Estimated by a model fitted to DFT

With ML-r2SCAN+rVV10, we obtain for Cu(111) on top of NbB(111) (remark: this method has passed no lab check, and failed one on pairs that react) a reversible work per unit area to separate the interface into two free surfaces of 3.5 J m⁻².
With ML-r2SCAN+rVV10, we obtain for the Ba$_2$HfS$_4$(110) (I4/mmm)/CaZn$_2$P$_2$(0001) (P$\bar{3}$m1) interface a work per unit area to separate the interface into two free surfaces of 0.5 J m⁻².
Calculations on the NiAs(10$\bar{1}$0) (P6$_3$/mmc)/YPt$_3$(111) (Pm$\bar{3}$m) interface with ML-r2SCAN+rVV10 yield a work per unit area to separate the interface into two free surfaces of 2.6 J m⁻².
With ML-r2SCAN+rVV10, we obtain for Fe(110) on top of polar orthorhombic hafnia-type ZrO$_2$(210) (remark: this method failed a lab check: a work of adhesion's change between two substrates) a reversible work per unit area to separate the interface into two free surfaces of 1.4 J m⁻².
Calculations on the Cs$_2$TeBr$_6$(111) (Fm$\bar{3}$m)/SnS(100) (Pnma) interface with ML-r2SCAN+rVV10 yield a work per unit area to separate the interface into two free surfaces of 0.3 J m⁻².
Calculations on the IrO$_2$(101) (P4$_2$/mnm)/GdSb(100) (Fm$\bar{3}$m) interface with ML-r2SCAN+rVV10 yield a work per unit area to separate the interface into two free surfaces of 2.9 J m⁻².
Calculations on the W$_2$C(101) (Pbcn)/HfGeO$_4$(112) (I4$_1$/a) interface with ML-r2SCAN+rVV10 (remark: this method failed a lab check: work of separation) yield a work per unit area to separate the interface into two free surfaces of 3.1 J m⁻².
With ML-r2SCAN+rVV10, we obtain for the Bi$_2$OS$_2$(001) (P4/nmm)/Na$_2$O(110) (Fm$\bar{3}$m) interface a work per unit area to separate the interface into two free surfaces of 0.6 J m⁻².
Calculations on the Ta$_6$S(10$\bar{1}$) (C2/c)/Ti$_2$O(0001) (P$\bar{3}$m1) interface with ML-r2SCAN+rVV10 yield a work per unit area to separate the interface into two free surfaces of 4.1 J m⁻².
Calculations on the KSnAs(10$\bar{1}$0) (P6$_3$mc)/BaTiO$_3$(100) (P4mm) interface with ML-r2SCAN+rVV10 yield a work per unit area to separate the interface into two free surfaces of 0.9 J m⁻².
With ML-r2SCAN+rVV10, we obtain for the La(111) (Fm$\bar{3}$m)/BaPd(010) (Cmcm) interface a work per unit area to separate the interface into two free surfaces of 1.1 J m⁻².
With ML-r2SCAN+rVV10, we obtain for the Ta$_3$B$_2$(111) (P4/mbm)/TiSi$_2$(001) (Cmcm) interface a work per unit area to separate the interface into two free surfaces of 4.3 J m⁻².
With ML-r2SCAN+rVV10, we obtain for Ru(0001) on top of Zr-terminated SrZrO$_3$(101) (remark: this method failed a lab check: a work of adhesion's change between two substrates) a reversible work per unit area to separate the interface into two free surfaces of 1.6 J m⁻².
Calculations on the MoO$_2$(100) (P4$_2$/mnm)/Ru(0001) (P6$_3$/mmc) interface with ML-r2SCAN+rVV10 yield a work per unit area to separate the interface into two free surfaces of 2.4 J m⁻².
With ML-r2SCAN+rVV10, we obtain for the Cu$_2$CdSiTe$_4$(001) (I$\bar{4}$2m)/GaP(100) (F$\bar{4}$3m) interface a work per unit area to separate the interface into two free surfaces of 0.8 J m⁻².
With ML-r2SCAN+rVV10, we obtain for the Nb$_4$O$_5$(101) (P4$_2$/nmc)/Zr(0001) (P6$_3$/mmc) interface a work per unit area to separate the interface into two free surfaces of 3.5 J m⁻².